Estimated by a model fitted to DFT

I-42d CuPN2(101) on P4/nmm BiOI(001) by surrogate r2SCAN+rVV10 => work of separation 0.4 J m-2
monoclinic Pd7Se2 (001) grown on cubic ZnTe (100) by surrogate r2SCAN+rVV10 (remark: this method failed a lab check: work of separation) => work of separation 1.2 J m-2
hexagonal Co (10-11) grown on cubic Fe (100) by surrogate r2SCAN+rVV10 => work of separation 4.6 J m-2
tetragonal W2B (001) grown on face-centered cubic Pt (100) by surrogate r2SCAN+rVV10 => work of separation 6.7 J m-2
orthorhombic CoAsS (010) grown on orthorhombic La3TaO7 (100) by surrogate r2SCAN+rVV10 => work of separation 0.7 J m-2
body-centered cubic W (110) grown on CdI2-type PdTe2 (0001) by surrogate r2SCAN+rVV10 => work of separation 2.4 J m-2
Pm-3n V3Ge(100) on Pm-3m BaSnO3(100) by surrogate r2SCAN+rVV10 (remark: this method failed a lab check: work of separation) => work of separation 2.8 J m-2
Pt3Sn (111) deposited on Ni2Si (101) by surrogate r2SCAN+rVV10 (remark: this method has passed no lab check, and failed one on pairs that react) => work of separation 3.4 J m-2
rhombohedral RbLaO2 (0001) grown on tetragonal Cs2HgO2 (110) by surrogate r2SCAN+rVV10 => work of separation 0.3 J m-2
Fm-3m Al(100) on P4/nmm TmOI(001) by surrogate r2SCAN+rVV10 (remark: this method failed a lab check: work of separation) => work of separation 0.3 J m-2
Pd (001) deposited on RuB2 (110) by surrogate r2SCAN+rVV10 (remark: this method has passed no lab check, and failed one on pairs that react) => work of separation 4.3 J m-2
monoclinic TaSe3 (10-2) grown on cubic C (110) by surrogate r2SCAN+rVV10 (remark: this method failed a lab check: work of separation) => work of separation 1.2 J m-2